Rough figures, taken from calculations and perturbed at random

According to approximate HSE06, magnesium replacing a silicon atom next to substitutional silicon on the nitrogen sublattice in β-Si3N4 has a binding energy (positive if they attract) (Mg_Si(0) + Si_N(+2) + h⁺ → Mg_Si–Si_N(+3)) of 9.1 eV.

According to approximate HSE06, an extra, interstitial O atom beside F in place of one O atom in hexagonal La2O3 (remark: the host may rearrange around F_O–O_i(-3)) has a binding energy (attraction positive) for F_O(-1) + O_i(-2) → F_O–O_i(-3) of 1.07 eV.

At the approximate HSE06 level, Y on Ti's site next to interstitial H in anatase TiO2 in I41/amd (remark: the host may rearrange around Y_Ti(+1)) shows a binding energy (positive if they attract) (Fermi level at the host's own trapped hole's level) of 0.13 eV.

At the approximate HSE06 level, substitutional Ca on the Zr sublattice paired with Cl replacing an O atom in m-ZrO2 shows a binding energy (positive if they attract) (Ca_Zr(-2) + Cl_O(0) → Ca_Zr–Cl_O(-2)) of 0.63 eV.

According to approximate HSE06, substitutional carbon on the oxygen sublattice beside a Ba_Hf substitution in monoclinic HfO2 in P21/c has a binding energy (attraction positive) for Ba_Hf(-2) + C_O(+4) → Ba_Hf–C_O(+2) of 3.58 eV.

According to approximate HSE06, Be on B's site next to a vacancy of N in cubic BN (remark: v_N can rearrange into a lower defect) has a neutral complex dissociation energy of 6.14 eV.

At the approximate HSE06 level, a nearest-neighbor pair of a vacant Al site and Ca replacing an Al atom in wurtzite AlN (remark: Ca_Al–v_Al(+2) can rearrange into a lower defect; the host may rearrange around Ca_Al–v_Al(+2); Ca_Al–v_Al can rearrange into a lower defect; v_Al can rearrange into a lower defect) shows a binding energy (attraction positive) for Ca_Al(+1) + v_Al(+1) → Ca_Al–v_Al(+2) of 1.91 eV.

At the approximate HSE06 level, Ti at a site normally held by Ga directly beside Zr at a site normally held by Ga in β-Ga2O3 in C2/m shows a fixed-charge binding energy for Ti_Ga(+1) + Zr_Ga(+1) → Ti_Ga–Zr_Ga(+2) of -0.22 eV.

At the approximate HSE06 level, a complex of N substituting for O and one F atom in place of a host O atom at nearest-neighbour separation in alpha-quartz SiO2 in P3221 shows a pair binding energy (F_O(-1) + N_O(-1) → F_O–N_O(-2)) of -0.6 eV.

At the approximate HSE06 level, Ag on Zn's site next to a vacancy of O in wurtzite ZnO shows a binding energy (positive if they attract) (Ag_Zn(-1) + v_O(+2) → Ag_Zn–v_O(+1)) of 1.33 eV.

At the approximate HSE06 level, Mg on the Zn sublattice paired with the V_O defect at nearest-neighbour distance in InGaZnO4 in P2/m (an ordered alloy) shows a binding energy at E_F = the valence band's top of -0.22 eV.

At the approximate HSE06 level, the Sn_Ge-Sn_Ge complex in zinc-blende SiGe (an ordered alloy) (remark: Sn_Ge–Sn_Ge(0) can rearrange into a lower defect; Sn_Ge(0) can rearrange into a lower defect) shows a binding energy (positive if they attract) (Sn_Ge(0) + Sn_Ge(0) → Sn_Ge–Sn_Ge(0)) of 0 eV.

At the approximate HSE06 level, substitutional Li on the Ga sublattice next to a Mg atom occupying a Ga site in wurtzite GaN in P63mc (remark: the host may rearrange around Li_Ga–Mg_Ga(0)) shows a binding energy for all-neutral constituents of 0.39 eV.

According to approximate HSE06, the B_Si-Ge_Si complex in Si-I has a fixed-charge binding energy (q = -1) of -0.07 eV.

At the approximate HSE06 level, Hf on Ge's site next to interstitial H in alpha-quartz GeO2 shows an energy lowering upon pairing, Hf_Ge(0) + H_i(+1) → Hf_Ge–H_i(+1) of 0.16 eV.

According to approximate HSE06, the N_C-N_C complex in diamond (C) has a pair binding energy (N_C(0) + N_C(+1) → N_C–N_C(+1)) of 1.52 eV.

At the approximate HSE06 level, a complex of a N_S substitution and niobium in place of one molybdenum atom in bulk 2H-MoS2 shows a Fermi-level-dependent binding energy at the valence band's top of 0.23 eV.

At the approximate HSE06 level, the Al-on-Zn substitution and a vacancy left by a missing Zn atom on neighbouring sites in zinc-blende ZnSe shows a binding energy for E_F pinned at mid-gap of 0.78 eV.

At the approximate HSE06 level, a complex of N on the O site and Si at a Hf site in hafnon, HfSiO4 shows a stabilization energy of the pair in N_O(0) + Si_Hf(0) → N_O–Si_Hf(0) of 0.13 eV.

According to approximate HSE06, interstitial C next to interstitial O in 4H-SiC has a binding energy (positive if they attract) (C_i(-1) + O_i(0) → C_i–O_i(-1)) of 2.35 eV.

According to approximate HSE06, tantalum at a hafnium site beside magnesium on the hafnium site in Hf0.5Zr0.5O2 in hafnia's polar orthorhombic form, with Hf and Zr in alternate (001) planes has a binding energy of the complex formed via Mg_Hf(-2) + Ta_Hf(+1) → Mg_Hf–Ta_Hf(-1) of 0.24 eV.

At the approximate HSE06 level, La on Ca's site next to Y on Ca's site in CaF2 in Fm-3m shows an association energy for La_Ca(+1) + Y_Ca(+1) → La_Ca–Y_Ca(+2) of -0.79 eV.

According to approximate HSE06, the nearest-neighbour configuration of Ag substituting for Zn and Na occupying one Zn site in zinc-blende ZnS in F-43m has an association energy for Ag_Zn(-1) + Na_Zn(-1) → Ag_Zn–Na_Zn(-2) of -0.59 eV.

At the approximate HSE06 level, the Y_Al-V_Al complex in α-Al2O3 (remark: Y_Al–v_Al can rearrange into a lower defect; v_Al can rearrange into a lower defect) shows a binding energy (positive if they attract) (Y_Al(0) + v_Al(-1) → Y_Al–v_Al(-1)) of 1.13 eV.

At the approximate HSE06 level, the Cd_Ga-H_i pair in zinc-blende GaP in F-43m shows a pair binding energy (Cd_Ga(-1) + H_i(-1) → Cd_Ga–H_i(-2)) of -0.36 eV.

According to approximate HSE06, a single Mg atom replacing Ga directly beside a single B atom replacing Ga in zinc-blende GaAs in F-43m has a binding energy when E_F lies at mid-gap of -0.27 eV.